Estimates, from a fitted model

# ML-estimated band gap [electron-volts]; ML-estimated ΔH_f [eV/atom]; ML-estimated maximum zone-centre phonon frequency [cm⁻¹]
CdCs₆Te₄: 2.68 -1.16 132
Cu₉V₄O₁₈F₂: 2.00 -1.59 967
MnCu(PS3)2: 2.10 -0.51 620
SiV₄S₇.₇₆O₀.₂₄: 0.50 -1.10 553
Li₂CsN: 1.56 -0.24 654
Sm1.6Pr0.4O3: 4.72 -3.77 577
Ir0.7Cd0.3O2: 0.38 -0.87 723
Sr₀.₂₅Ni₀.₇₅O: 1.73 -1.66 607
BaBrO: 3.63 -2.51 604
Bi₂TlHoRb₂Se₆: 0.91 -1.00 184
SnBiIO2: 1.82 -1.20 525
Rb₃BN₂: 2.66 -0.55 1616
TaCaNSe₂ (Pm3̄m, no. 221): 1.09 -1.39 566
CrYP₄: 0.40 -0.79 459
Ba₃SiBr₂ (Fddd, no. 70): 0.96 -1.57 209
Fe₂Si₃: 0.57 -0.34 492